A fitted model's guesses for possibly hypothetical materials.

## Cr5B2 (space group P4/mbm)
ML-r²SCAN results
bulk resistivity at room temperature: 62 uOhm cm

## zinc pyrophosphate (space group I422, no. 97), (201) surface plane
an ML model of the study of adsorption in HSE06+D4 (starting from r2SCAN's structures) results
adsorption energy ΔE_H calculated with HSE06+D4: 0.77 eV

## amorphous Fe71B20Nb9
ML-r²SCAN results
remark: a learned potential made the glass; the modulus is about 15% above a fully relaxed glass's
modulus of elasticity: 171 GPa

## ordered Zn2SnSe0.5S3.5 (space group P-42m, no. 111)
ML-r²SCAN results
hole eff. mass: 0.91 m_0

## Mn4 Si3 (space group Pnma, no. 62)
ML-r²SCAN results
remark: without LO-TO splitting
highest Γ-point phonon frequency: 459 cm⁻¹

## CaZnCo6Se8 (space group C2)
ML-HSE results
predicted VBM–CBM gap: 1.77 eV

## amorphous N93Te7 oxide
ML-r2SCAN with HSE06's shift results
remark: a learned potential made the glass; this method failed a lab check
predicted E_Tauc: 4.21 eV

## Ba2 La1 O6 Pa1 (space group P21/c, no. 14)
ML-r²SCAN results
hole eff. mass: 2.16 m_0

## C1 Re2 Ta3 (space group P4132, no. 213), (221) surface plane
ML-r²SCAN results
surface formation energy: 3.03 J/m^2

## crystalline Mo3Ag on amorphous HfO2
ML-r²SCAN results
remark: a learned potential made the glass; this method failed a lab check
Φ_m,eff: 4.01 eV

## Ga1 Sc1 Se1 Te2 (space group Cmc21, no. 36)
ML-r2SCAN+rVV10 results
formation energy from the elements: -1.04 eV per atom

## Cu1 Ga1 Ni4 Se8 (space group P-6c2, no. 188)
ML-r²SCAN results
formation energy from the elements: -0.34 eV per atom

## P-6m2 WC(10-10)/R-3m Ca2Pt3O8(0001) interface
ML-r2SCAN+rVV10 results
remark: this method failed a lab check
work of separation per unit area: 0.93 J/m^2

## V2AlC on an InAs(110) substrate
ML-r²SCAN results
interface energy per unit area: 0.68 J/m^2

## Fd-3m MgSc2S4(110)/P4/nmm SnO(001) interface
ML-r2SCAN+rVV10 results
remark: this method failed a lab check
work of separation per unit area: 0.29 J/m^2

## Co6 Ni1 Zn2 (space group P42/mnm, no. 136), (301) surface plane
ML-RPBE results
RPBE E_ad(OOH): 3.19 eV

## La2Co2Cl (space group P-6m2)
ML-r²SCAN results
plasma energy ħω_p (r2SCAN): 1.92 eV

## Ag(001) on RhSi(110)
ML-r2SCAN+rVV10 results
remark: this method failed a lab check
interface separation energy: 2.14 J/m^2

## crystalline SnC/amorphous ZrO2
ML-r²SCAN results
remark: a learned potential made the glass
work of adhesion W_ad for rigid separation: 1.50 J/m^2

## MgTa2Co2 (space group P4/mbm)
ML-r²SCAN results
free-carrier plasma frequency: 2.36 eV

## amorphous SiO2/HfO2 stack with an oxide layer whose cations are 75% barium and 25% calcium
ML-r²SCAN results
remark: a learned potential made the glass; this method failed a lab check; the HfO2 is largely crystalline
threshold voltage shift ΔV_th: -1.278 V

## erbium tantalate (space group I41/a, no. 88), (101) surface plane, from the bulk band edges
ML-r²SCAN results
remark: 4f levels left out
valence band maximum below the vacuum level: 5.97 eV

## amorphous Al72Zr20Ta8 oxide
ML-r²SCAN results
remark: a learned potential made the glass
static dielectric constant: 12.3

## bilayer TlFeP2Te6
ML-r2SCAN+rVV10 results
remark: this method failed a lab check
separation energy per unit area: 0.308 J/m^2

## Cd1 Li2 S2 Se2 Si1 (space group C2, no. 5), (100) surface plane
ML-RPBE results
adsorption energy of atomic hydrogen at the GGA-RPBE level: 1.67 eV

## Ba1 I1 K1 Rb1 Se3 Y1 (space group P21/m, no. 11), (001) surface plane
ML-r²SCAN results
valence band maximum below the vacuum level: 3.55 eV

## TiAl2 on AlGaSb2(110)
ML-r2SCAN with HSE06 band edges results
remark: this method failed a lab check
electron Schottky barrier: 0.35 eV

## Ta3Y on amorphous Al2O3
ML-r²SCAN results
remark: a learned potential made the glass; this method failed a lab check
Φ_m,eff: 3.45 eV

## interface of LaxY1−xScO3 (x = 0.5) with PbZrxTi1−xO3 (x = 0.5), strained to SrTiO3 (001)
an ML model of a dielectric-dependent hybrid with spin–orbit coupling results
remark: this method failed a lab check
CBO (PbZr0.5Ti0.5O3 relative to La0.5Y0.5ScO3): -2.31 eV

## S1 Si2 (space group P-3m1, no. 164), S diffusing interstitially, path: the easiest
ML-r2SCAN on a learned potential's paths results
activation barrier for hopping: 0.65 eV

## O6 Ra2 Si1 Ti1 (space group R3m, no. 160)
ML-HSE results
remark: without LO-TO splitting
highest Γ-point phonon frequency: 853 cm⁻¹

## TiSn15S32 (space group R-3m)
ML-r2SCAN+rVV10 results
mean κ_lat at 300 K with no phonon–isotope scattering (r2SCAN phonon BTE): 5.8 W/m-K